Q: What does ML-r²SCAN shifted to the HSE06 gap give for monoclinic Ga8MnMg3Se8S8 [C2]?
A: The refractive index at 589 nm is 2.44.

Q: What does ML-r²SCAN+U give for orthorhombic CoY2BaO5 [Pnma]?
A: The largest atomic moment is 2.51 μB.